Estimates, from a fitted model

# ML-estimated lattice parameter c [Å]; ML-estimated melting point [K]; ML-estimated Debye temperature [K]; ML-estimated thermal conductivity [W/(m K)]; ML-estimated volume per atom [Å³]
tetragonal Pb$_{3}$In$_{2}$P$_{4}$O$_{16}$ (P4$_{1}$2$_{1}$2) = 9.9 1305 334 1.51 13.42
hexagonal InTi (P6/mmm) = 4.09 1594 344 18.1 19.28
tetragonal CuYbPO (P4/nmm) = 9.4 1646 297 4.54 14.19
TiCuGeAs (P4/nmm) = 8.7 1320 395 14.6 15.40
tetragonal Sr$_{1.8}$La$_{0.2}$RhO$_{4}$ (I4/mmm) = 18.7 1820 399 1.63 13.91
tetragonal CaTeAs (I4/mmm) = 11.3 1427 230 1.56 27.4
tetragonal Zn$_{2}$Ti$_{2}$Nd$_{2}$Ca$_{2}$O$_{11}$ (P4/mmm) = 11.4 1863 488 1.96 12.07
trigonal Se$_{0.9}$S$_{0.1}$ (P3$_{2}$21) = 5.8 475 153 1.14 26.9
RbLi6.3Pt0.7Ge8 (P63mc) = 8.3 947 286 1.72 20.0
tetragonal NaK$_{3}$H$_{8}$N$_{4}$ (I-4) = 9.1 531 327 1.88 13.05
tetragonal MgEuTeF (P4/nmm) = 9.7 1466 228 2.04 22.7
Ni2PdC2 (P-3m1) = 6.9 1288 370 19.4 10.10
tetragonal CaSr$_{2}$Te$_{2}$S$_{6}$O (P-42$_{1}$m) = 6.2 1008 243 0.91 24.2
hexagonal W$_{0.94}$Si$_{0.06}$S$_{2}$ (P6/mmm) = 13.7 1598 256 55 18.04
tetragonal Ni$_{4}$CaSb$_{2}$ (P4$_{2}$/mnm) = 5.3 1372 293 13.6 16.22
HoPZn (P6/mmm) = 7.3 1859 342 12.3 19.29
CoCrGe3 (P63/mmc) = 7.7 1153 389 8.2 14.23
rhombohedral CaC$_{2}$S$_{2}$O$_{2}$ (R3c) = 13.1 771 300 2.16 16.08
NaCoP3O9 (P-6c2) = 11.0 1097 490 2.60 12.13
GdRh2Pb (I4/mmm) = 6.7 1682 219 24.4 18.83
trigonal EuBa₂P₂ (P3̄m1, no. 164) = 10.0 1614 206 1.42 33.4
Zn1.96Be0.04GaVN4 (I-4) = 7.7 1759 546 11.4 11.52
Ga2Te2.3Se0.7 (R-3m) = 17.5 1064 197 1.55 30.0
hexagonal Rb$_{4}$Cl$_{2}$O$_{9}$ (P6$_{3}$/mmc) = 8.7 716 218 0.92 18.16